A fitted model's guesses (not first-principles results):

formula, symmetry, case, functional, remark, result
ZnSe(001) contacted by Ir2Si, -, -, ML-DFT-r2SCAN, -, interfacial energy per unit area (γ_int) 1.36 J/m²
a-Si-Y-Ta-O (cation ratio Si:Y:Ta = 53:27:20), -, -, ML-DFT-HSE06, a learned potential made the glass, estimated energy gap including band tails 5.27 eV
P-3m1 Hf2N2S(01-11) on Fm-3m RbCl(100), -, -, ML-r2SCAN+rVV10 with HSE06 band edges, -, E_v(film) - E_v(substrate) 3.16 eV
a-Al28.5Ba19.8O30N21.7, -, -, ML-r2SCAN with HSE06's shift, a learned potential made the glass; this method failed a lab check, estimated Tauc optical gap 3.19 eV
Sr2VN3, Cmce, interstitial N, ML-DFT-HSE06, further charges may be stable, ε(+1/0) − E_v 0.69 eV
ZnTe(001) contacted by TaIr, -, -, ML-DFT-r2SCAN, -, interfacial energy per unit area (γ_int) 1.40 J/m²
LiSmTe2, R-3m, -, ML-DFT-r2SCAN, -, ε_elec from r2SCAN 7.67
Ba3Mg3Bi3IBr2, R-3m, -, ML-DFT-HSE06, -, estimated band gap E_g 1.53 eV
RaCr2O6, Cmcm, -, ML-r2SCAN+U, -, bulk elastic modulus 48.4 GPa
BaY5Pd6, Immm, -, ML-DFT-r2SCAN, -, plasma energy ħω_p 4.56 eV
ScZrTc3Ru, P63mc, -, ML-DFT-r2SCAN, -, estimated band gap E_g 0.00 eV
"interface of In0.5Ga0.5P with Al0.5625Ga0.4375As0.4375Sb0.5625, (001) orientation, at the in-plane lattice constant of InAs", -, -, ML-HSE06+SOC, this method failed a lab check, E_c(second layer) - E_c(first layer) 0.61 eV
Y6GaSn2TeS2, Cmcm, "interchange of one Y atom and one Ga atom, charge: 0", ML-DFT-r2SCAN, -, antisite pair formation energy (nearby sites) 4.01 eV
"interface of In0.4375Al0.5625As with In0.5Ga0.5As0.8125P0.1875, (001) orientation, at the in-plane lattice constant of GaSb", -, -, ML-HSE06+SOC, this method failed a lab check, E_v(first layer) - E_v(second layer) -0.25 eV
CaBF5, P212121, -, ML-DFT-HSE06, -, estimated band gap E_g 10.12 eV
amorphous lanthanum-tellurium (39 at.% La and 61 at.% Te), -, -, ML-r2SCAN with HSE06's shift, a learned potential made the glass; this method failed a lab check, estimated Tauc optical gap 1.87 eV
GaAlAs2, R3m, "Al migration by the vacancy mechanism, charge: 3, path: the easiest", ML-r2SCAN+rVV10 on a learned potential's paths, -, migration barrier 1.83 eV
YTaO4(010) (M′-fergusonite structure)–Sn(100) interface, -, -, ML-r2SCAN+rVV10 with HSE06 band edges, -, φ_Bn 1.17 eV
Pm-3m YMg(110) on I4/mmm KrF2(112), -, -, ML-r2SCAN+rVV10 with HSE06 band edges, this method failed a lab check, φ_Bn 0.59 eV
film of monoclinic TaSe3(001) on TiO2(101) [P42/mnm], -, -, ML-r2SCAN+rVV10, this method failed a lab check, work of interfacial separation 0.39 J/m²
bilayer Ti2PS2, -, -, ML-r2SCAN+rVV10, this method failed a lab check, interlayer separation energy 0.371 J/m²
Mn2TiSb, Fm-3m, -, ML-DFT (LDA), -, bulk elastic modulus 207 GPa
LaZn9Ir3, C2/m, "Zn vacancy diffusion, path: the easiest", ML-r2SCAN on a learned potential's paths, -, migration barrier 0.64 eV
BiZr31O64, Amm2, -, ML-r2SCAN and HSE06, -, high-frequency dielectric constant 4.70